YCuO2 (P63/mmc), interstitial H / ML-DD-RSH-CAM (remark: further charges may be stable) / (+1/0) charge transition level above the VBM 2.13 eV
La8Ga7VO24 (P-1), (1-11) surface / ML-r2SCAN meta-GGA / ionisation energy 4.19 eV